# Machine-learning estimates (not simulated directly)

V in Rh at 450 K
functional: ML-r2SCAN
segregation free energy at grain boundaries (ΔF<sub>seg</sub>): -0.1 eV

Ga dissolved in Cu at 650 K
functional: ML-r2SCAN
segregation free energy at grain boundaries (ΔF<sub>seg</sub>): -0.2 eV

Ta dissolved in Al at 500 K
functional: ML-r2SCAN
segregation free energy at grain boundaries (ΔF<sub>seg</sub>): -0.3 eV

Sr dissolved in Cu at 850 K
functional: ML-r2SCAN
segregation free energy at grain boundaries (ΔF<sub>seg</sub>): -1.9 eV

Au dissolved in Pd at 400 K
functional: ML-r2SCAN
segregation free energy at grain boundaries (ΔF<sub>seg</sub>): -0.2 eV

Na dissolved in Al at 500 K
functional: ML-r2SCAN
segregation free energy at grain boundaries (ΔF<sub>seg</sub>): -0.8 eV

Rh dissolved in Ni at 700 K
functional: ML-r2SCAN
segregation free energy at grain boundaries (ΔF<sub>seg</sub>): -0.2 eV

In in Au at 900 K
functional: ML-r2SCAN
segregation free energy at grain boundaries (ΔF<sub>seg</sub>): -0.2 eV

S dissolved in Ni at 500 K
functional: ML-r2SCAN
segregation free energy at grain boundaries (ΔF<sub>seg</sub>): -1.3 eV

O dissolved in W at 650 K
functional: ML-r2SCAN
segregation free energy at grain boundaries (ΔF<sub>seg</sub>): -3.2 eV

Y dissolved in Ti at 600 K
functional: ML-r2SCAN
segregation free energy at grain boundaries (ΔF<sub>seg</sub>): -0.3 eV

Zr dissolved in Pt at 450 K
functional: ML-r2SCAN
segregation free energy at grain boundaries (ΔF<sub>seg</sub>): -0.2 eV

P dissolved in Pd at 900 K
functional: ML-r2SCAN
segregation free energy at grain boundaries (ΔF<sub>seg</sub>): -1.2 eV

I dissolved in Au at 800 K
functional: ML-r2SCAN
segregation free energy at grain boundaries (ΔF<sub>seg</sub>): -0.7 eV

N in Cu at 750 K
functional: ML-r2SCAN
segregation free energy at grain boundaries (ΔF<sub>seg</sub>): -0.6 eV

Br in Pd at 500 K
functional: ML-r2SCAN
segregation free energy at grain boundaries (ΔF<sub>seg</sub>): -0.8 eV

La dissolved in Pd at 700 K
functional: ML-r2SCAN
segregation free energy at grain boundaries (ΔF<sub>seg</sub>): -0.9 eV

Ti dissolved in Co at 550 K
functional: ML-r2SCAN
segregation free energy at grain boundaries (ΔF<sub>seg</sub>): -0.4 eV

Tc dissolved in Cu at 400 K
functional: ML-r2SCAN
segregation free energy at grain boundaries (ΔF<sub>seg</sub>): -0.3 eV

N dissolved in Ru at 750 K
functional: ML-r2SCAN
segregation free energy at grain boundaries (ΔF<sub>seg</sub>): -1.1 eV

Y dissolved in Ru at 800 K
functional: ML-r2SCAN
segregation free energy at grain boundaries (ΔF<sub>seg</sub>): -1.1 eV

Mo dissolved in Ni at 750 K
functional: ML-r2SCAN
segregation free energy at grain boundaries (ΔF<sub>seg</sub>): -0.3 eV

K dissolved in Au at 600 K
functional: ML-r2SCAN
segregation free energy at grain boundaries (ΔF<sub>seg</sub>): -1.0 eV

Pd in Ru at 750 K
functional: ML-r2SCAN
segregation free energy at grain boundaries (ΔF<sub>seg</sub>): -0.4 eV

K dissolved in Ru at 900 K
functional: ML-r2SCAN
segregation free energy at grain boundaries (ΔF<sub>seg</sub>): -1.7 eV

Au dissolved in Cu at 550 K
functional: ML-r2SCAN
segregation free energy at grain boundaries (ΔF<sub>seg</sub>): -0.3 eV

Sn dissolved in Ag at 900 K
functional: ML-r2SCAN
segregation free energy at grain boundaries (ΔF<sub>seg</sub>): -0.1 eV

Tl dissolved in Au at 500 K
functional: ML-r2SCAN
segregation free energy at grain boundaries (ΔF<sub>seg</sub>): -0.4 eV

Be dissolved in W at 750 K
functional: ML-r2SCAN
segregation free energy at grain boundaries (ΔF<sub>seg</sub>): -1.8 eV

B in Ni at 600 K
functional: ML-r2SCAN
segregation free energy at grain boundaries (ΔF<sub>seg</sub>): -1.6 eV

Bi dissolved in W at 550 K
functional: ML-r2SCAN
segregation free energy at grain boundaries (ΔF<sub>seg</sub>): -2.3 eV

K dissolved in Ni at 500 K
functional: ML-r2SCAN
segregation free energy at grain boundaries (ΔF<sub>seg</sub>): -2.0 eV